Estimates, from a fitted model

# ML-estimated elastic constant c11 [GPa]; ML-estimated Debye temperature [K]; ML-estimated highest zone-center phonon frequency [THz]; ML-estimated room-temperature thermal conductivity [W/m·K]
LiTa0.15Nb0.85O3, 200, 518, 26.4, 3.14
LuCoAl, 160, 303, 10.1, 13.6
Zr0.96Sc0.04C0.94, 460, 703, 15.4, 30.0
Al0.8Co0.0176Fe6.32W0.8624, 230, 408, 10.2, 11.9
ScAsO4 [P3121], 210, 539, 27.8, 7.6
CoNNi, 270, 425, 19.3, 15.2
rubidium silver bismuth chloride, 43, 164, 8.28, 0.433
scandium triiodide, 31, 134, 7.43, 1.24